Formula  Symmetry  Functional  Density [g/cm^3]
orthorhombic (NO2)8(PClF5)(PF6)7  Amm2, no. 38  ML-HSE06+D3  2.44